Estimates, from a fitted model

# ML-estimated band gap [electron volts]; ML-estimated bulk modulus B [gigapascals]; ML-estimated average volume per atom [Å³]; ML-estimated thermal conductivity [W/(m K)]
InGeAsS is 1.09 37.9 24 4.7
LiGdGeTe4 (P212121, no. 19) is 0.75 29.3 30 0.9
Gd2Ba2O5 is 4.69 97 18.0 1.5
CdSn2S3 is 1.36 41.5 23 0.69
AgNb3(SeO6)2 is 3.01 69 13.9 1.4
Rb3.84La0.16MnBr6 is 4.65 15.4 37 0.65
Ag2Ge2Se8Sr3 is 1.93 41.9 26 0.51
Gd0.1La0.9MnSbO is 0.69 62 21 3.5